## VTa₂O₆ (space group P3̄1m, #162), (21̄1̄2) facet
ML-DFT (r2SCAN) results
surface energy σ: 1.14 J/m^2

## ordered InSb₀.₁₂₅P₀.₈₇₅ (space group F4̄3m, #216), (1 1 1) facet
ML-r2SCAN+rVV10 results
surface energy σ: 0.96 J/m^2

## PdRhCo₆ (space group Fm3̄m, #225), (2 1 1) facet
ML-DFT (r2SCAN) results
surface energy σ: 2.33 J/m^2

## AlHo (space group R3̄m, #166), (123̄2) facet
ML-r2SCAN+D4 results
surface energy σ: 1.38 J/m^2